Estimated by a model fitted to DFT

Compound & Functional & Remark & Work of separation [J/m²] \\
\hline
LaPt$_2$(111)/titanium aluminum carbide 312 (0001) interface & ML-r2SCAN+rVV10 & - & 3.44 \\
calcium telluride (100)/Ba$_2$PdF$_6$(100) interface & ML-r2SCAN+rVV10 & - & 1.2 \\
zirconium carbide (100)/barium hydride bromide (001) interface & ML-r2SCAN+rVV10 & this method failed a lab check: work of separation & 0.39 \\
YMg(100)/calcium titanate (010) interface & ML-r2SCAN+rVV10 & this method failed a lab check: work of separation & 3.61 \\
cesium hexachlorostannate (111)/Cu$_2$HgSiS$_4$(010) interface & ML-r2SCAN+rVV10 & - & 0.25 \\
PtSn$_2$(111)/Mn$_2$Au(001) interface & ML-r2SCAN+rVV10 & - & 2.09 \\
copper indium telluride (103)/lithium fluoride (100) interface & ML-r2SCAN+rVV10 & - & 0.13 \\
palladium silicide (10$\bar{1}$0)/dysprosium dihydride (111) interface & ML-r2SCAN+rVV10 & - & 2.85 \\
Mo$_3$Ga(100)/Zr$_9$S$_2$(001) interface & ML-r2SCAN+rVV10 & - & 4.55 \\
AgCd$_2$GaS$_4$(100)/strontium sulfide (100) interface & ML-r2SCAN+rVV10 & - & 0.5 \\
diyttrium carbide (10$\bar{1}$4)/potassium(110) interface & ML-r2SCAN+rVV10 & - & 0.5 \\
Nb$_5$Te$_4$(100)/tantalum monoboride (001) interface & ML-r2SCAN+rVV10 & - & 1.5 \\
ditungsten carbide (111)/AlGaN$_2$(010) [wurtzite (10-10)] interface & ML-r2SCAN+rVV10 & this method failed a lab check: work of separation & 2.96 \\
titanium disilicide (001) (Fddd)/titanium diselenide (0001) interface & ML-r2SCAN+rVV10 & - & 0.99 \\
NaMgAs(101)/copper scandium oxide (10$\bar{1}$0) interface & ML-r2SCAN+rVV10 & - & 0.76 \\
tantalum nitride (11$\bar{2}$0) (P$\bar{6}$2m)/dimolybdenum nitride (001) interface & ML-r2SCAN+rVV10 & - & 3.77 \\
uranium trioxide (110)/copper indium diselenide (103) interface & ML-r2SCAN+rVV10 & - & 0.66 \\
niobium digermanide (10$\bar{1}$0)/potassium tantalate (110) interface & ML-r2SCAN+rVV10 & this method failed a lab check: work of separation & 1.63 \\
YIr$_2$(110)/VIr$_3$(110) interface & ML-r2SCAN+rVV10 & - & 5.62 \\
Fm-3m Au(100) on C2/c Pd5B2(100) & ML-r2SCAN+rVV10 & - & 2.65 \\
iron(110)/Ti-ended pentatitanium trisilicide (0001) & ML-r2SCAN+rVV10 & this method has passed no lab check, and failed one on pairs that react & 4.16 \\
niobium(110)/barium zirconate (110) interface & ML-r2SCAN+rVV10 & this method failed a lab check: work of separation & 1.87 \\
tetragonal molybdenum dioxide (101)/Gd$_2$BiO$_2$(101) interface & ML-r2SCAN+rVV10 & - & 1.95 \\
Ti$_5$Te$_4$(110)/Hf$_5$Te$_4$(110) interface & ML-r2SCAN+rVV10 & - & 0.75 \\